All values below are estimates from a machine-learned model of what the named method would give, not calculations or measurements. Some random noise has been added.

[ML-predicted HSE06] The binding energy (energy released when two neutral defects form a neutral pair) for an extra Ru atom between lattice sites adjacent to S at a site normally held by O in anatase TiO2 is 0.5 eV.
With exchange and correlation described by ML-predicted HSE06, the binding energy (drop in energy from two distant neutral defects to one neutral pair) for an extra Ta atom between lattice sites and one vanadium atom in an interstitial position in adjacent positions in the zinc-blende ZnTe lattice is 2.19 eV.
Checked the ML-predicted HSE06 defect-pair binding energy (all species neutral, positive for attraction) for one Se atom in place of a host O atom in the first coordination shell of the Sc-on-Si substitution in α-quartz SiO2 and got 0.9 eV.
The ML-predicted HSE06 value of the defect-pair binding energy (all species neutral, positive for attraction) for the P_B substitutional defect in the first coordination shell of the N_As substitutional defect in BAs (F-43m) is about 2.32 eV.
We report the ML-predicted HSE06 neutral complex binding energy for a complex of interstitial Co and substitutional Al on the Sn site at nearest-neighbour separation in SnO2 (P42/mnm) as 3.5 eV.
With the ML-predicted HSE06 functional, the neutral complex binding energy for the Hf_i defect in the first coordination shell of a single Te atom replacing As in AlAs works out to 0.3 eV.
The predicted pair binding energy (energy of the isolated neutral defects minus that of the neutral pair) for one Pd atom in an interstitial position adjacent to C substituting for S in WS2 (P63/mmc), using ML-predicted HSE06, is 2.0 eV.
For the pair binding strength (energy by which the neutral pair lies below its separate neutral constituents) for Cl at a site normally held by O and the Mn interstitial side by side in rutile TiO2, the ML-predicted HSE06 value is -0.6 eV.
Based on ML-predicted HSE06, the binding energy (cost of moving the two defects far apart, all species neutral) for interstitial Mn directly beside the Ru_Sc substitutional defect in bixbyite Sc2O3 is estimated at about 1.4 eV.
Evaluating the binding energy (neutral pair relative to its separate neutral parts, positive if bound) for a complex of S at a site normally held by Se and Au at a site normally held by W at nearest-neighbour separation in bulk 2H-WSe2 with ML-predicted HSE06 gives 0.1 eV.
Our ML-predicted HSE06 estimate of the neutral binding energy (referenced to the two isolated neutral defects, positive if pairing is favoured) for TiO2 (I41/amd) containing one Zr atom in an interstitial position and N occupying one O site as nearest neighbours is 3.5 eV.
Based on ML-predicted HSE06, the complex binding energy (sum of the two neutral formation energies minus that of the neutral pair) for a complex of the Pd_i defect and an extra Sc atom between lattice sites at nearest-neighbour separation in hafnon, HfSiO4 is estimated at 1.25 eV.
[ML-predicted HSE06] The binding energy for the first-neighbour pair formed by Y on a host lattice site and a single C vacancy in C (remark: all defects neutral) is 9.2 eV.
The entry for the nearest-neighbour configuration of Mg substituting for B and one Ag atom in an interstitial position in BAs records the ML-predicted HSE06 association energy (energy released on pairing, with all species neutral) as 3.8 eV.
Here the binding energy (separated minus paired, all defects neutral) for an extra Zn atom on the monolayer and a single Co adatom side by side in monolayer MoTe2 is given by ML-predicted HSE06 as 2.2 eV.
